Estimated by a model fitted to DFT

We ran surrogate r2SCAN on the Cr interstitial, q = +2 in 3C-SiC and found that its kinetic barrier to long-range diffusion is 3.34 eV.